Surrogate-model predictions

At the estimated DFT-r2SCAN level, Co migration by the interstitial mechanism in La2O3 (P-3m1) (hexagonal, charge +2) shows a migration barrier of 0.97 eV.
At the estimated DFT-HSE06 level, Te$_\text{i}$ migration in cuprite Cu$_2$O (q=+6) shows a migration barrier of 1.85 eV.
At the surrogate DFT-r2SCAN level, F$_\text{i}$ migration in rocksalt TiC shows a migration barrier of 3 eV.
At the ML-DFT-r2SCAN level, V$_\text{Zr}$-mediated Be$_\text{Zr}$ diffusion in monoclinic ZrO$_2$ (q=-6) shows a migration barrier of 1.84 eV.
At the ML-predicted DFT-r2SCAN level, V$_\text{Si}$-mediated As$_\text{Si}$ diffusion in 4H-SiC (q=+2) shows a migration barrier of 6 eV.
According to surrogate DFT-r2SCAN, Cr migration by the interstitial mechanism in BN (P63/mmc) (hexagonal, charge +3) has a migration barrier of 0.79 eV.
According to ML-predicted DFT-r2SCAN, interstitial vanadium diffusion in rutile SnO$_2$ (q=+2) has a migration barrier of 1.01 eV.
According to ML-estimated DFT-r2SCAN, Mn$_\text{i}$ migration in zircon-type HfSiO$_4$ (q=+2) has a migration barrier of 0.41 eV.
According to ML-DFT-r2SCAN, C migration by the vacancy mechanism in GaAs (F-43m) (zinc-blende, on As's site, paired with a vacancy of As, charge -2) has a migration barrier of 2.58 eV.
At the ML-predicted DFT-r2SCAN level, Ni migration by the interstitial mechanism in Si (Fd-3m) (diamond-cubic, charge +2) shows a migration barrier of 0.54 eV.
According to surrogate DFT-r2SCAN, La$_\text{i}$ migration in ZnTe (q=+3) has a migration barrier of 1.26 eV.
At the ML-predicted DFT-r2SCAN level, F migration by the vacancy mechanism in TiO2 (P42/mnm) (rutile, on O's site, paired with a vacancy of O, charge +3) shows a migration barrier of 1.04 eV.